Surrogate-model predictions for real and hypothetical materials:

Formula, Space group, Case, Functional, Result
LuZr3PbO2, Cmcm, -, ML-r²SCAN, vibrational free energy at 50 K 38 meV/atom
Sc2MgRu3, "P4/mmm, no. 123", -, ML-r²SCAN, energy of the lowest-lying plasmon 12 eV
TaTi8Al4Cu3Rh6, "C2, no. 5", -, ML-r²SCAN, rms band velocity at the Fermi level 1.8 ×10⁵ m/s
RbGa2AlF8, "Cmme, no. 67", -, ML-r²SCAN+rVV10 shifted to the HSE06 gap, direct-transition absorption onset at α = 10 × 10⁴ cm⁻¹ 6.0 eV
La3Ta2N6, "I4/mmm, no. 139", -, ML-r²SCAN, E_coh with spin-orbit coupling 6.7 eV atom⁻¹
SrTa4Al12Ni12Ge2, "P-31c, no. 163", -, ML-r²SCAN, spin polarisation of the current 7 %
HfGeSe4, "Cmc21, no. 36", T = 300 K, ML-r²SCAN+rVV10, off-diagonal contribution to lattice thermal conductivity in percent 1
Si2Ni3Ir3, Cm, -, ML-r²SCAN, Im ε_inter at ħω = 5 eV 8.3